Estimates for ideal, clean interfaces

ML-predicted r²SCAN+rVV10 gives Fd-3m La2Zr2O7(110) on R-3c NdAlO3(11-20) a work of separation of 1.03 J/m². ML-predicted r²SCAN+rVV10 predicts that P-62m NaO(10-10) on Fm-3m Mg2Ge(110) has a work of separation of 1.42 J/m². ML-predicted r²SCAN+rVV10 gives P4<sub>1</sub>32 Ta<sub>3</sub>Al<sub>2</sub>C(100)/Pnma HfSi(210) a work of separation of 3.31 J/m². ML-predicted r²SCAN+rVV10 gives Cmcm VB(010)/Pm-3m YAg(100) a work of separation of 3.21 J/m². ML-predicted r²SCAN+rVV10 gives Pbcn FeAl3Si2(001) on F-43m VFeSb(100) (remark: this method failed a lab check: work of separation) a work of separation of 3.38 J/m². ML-predicted r²SCAN+rVV10 gives Pnma SrTa<sub>2</sub>O<sub>6</sub>(100)/Pnma YScO<sub>3</sub>(100) a work of separation of 2.86 J/m². ML-predicted r²SCAN+rVV10 predicts that Fm-3m DyH<sub>2</sub>(110)/R-3 ZnSnF<sub>6</sub>(01-12) (remark: this method failed a lab check: work of separation) has a work of separation of 2.91 J/m². ML-predicted r²SCAN+rVV10 predicts that P63/mmc RhTe(10-10) on Pm-3n W(110) has a work of separation of 3.34 J/m². ML-predicted r²SCAN+rVV10 predicts that P2<sub>1</sub>/c HfO<sub>2</sub>(11-1)/Pmn2<sub>1</sub> AgCd<sub>2</sub>GaS<sub>4</sub>(100) has a work of separation of 0.88 J/m². ML-predicted r²SCAN+rVV10 predicts that Im-3m Li(100)/P-31c Ti<sub>3</sub>O(0001) has a work of separation of 1.82 J/m². ML-predicted r²SCAN+rVV10 predicts that R-3m HgIn(01-12) on R-3m BaTiF6(11-20) (remark: this method failed a lab check: work of separation) has a work of separation of 0.32 J/m². ML-predicted r²SCAN+rVV10 predicts that Fm-3m Pt(111)/Fm-3m Co(100) has a work of separation of 5.11 J/m².